Estimates for ideal, clean interfaces

surrogate r2SCAN+rVV10 predicts that a film of α-W(100) on NiSb(10-10) has a work per unit area to separate the interface into two free surfaces of 3.32 J m⁻².
surrogate r2SCAN+rVV10 predicts that a film of Cu2SnTe3(101) on TaIrTe4(001) has a work per unit area to separate the interface into two free surfaces of 0.43 J m⁻².
surrogate r2SCAN+rVV10 predicts that a film of monoclinic MoO2(010) on Cr(100) has a work per unit area to separate the interface into two free surfaces of 2.37 J m⁻².
surrogate r2SCAN+rVV10 gives a film of TaC(100) on cubic C(111) (remark: this method failed a lab check: work of separation) a work per unit area to separate the interface into two free surfaces of 3.95 J m⁻².
surrogate r2SCAN+rVV10 gives a film of SmRh(110) on NbAu2(10-10) a work per unit area to separate the interface into two free surfaces of 3.61 J m⁻².
surrogate r2SCAN+rVV10 predicts that a film of Pt2Si(100) on NdSe2(100) (remark: this method failed a lab check: work of separation) has a work per unit area to separate the interface into two free surfaces of 1.2 J m⁻².
surrogate r2SCAN+rVV10 gives a film of NiSi2(110) on hexagonal La(0001) a work per unit area to separate the interface into two free surfaces of 2.75 J m⁻².
surrogate r2SCAN+rVV10 gives Pm-3m HoHg(110) on P-1 CaGe2O5(10-1) (remark: this method failed a lab check: work of separation) a work per unit area to separate the interface into two free surfaces of 2.79 J m⁻².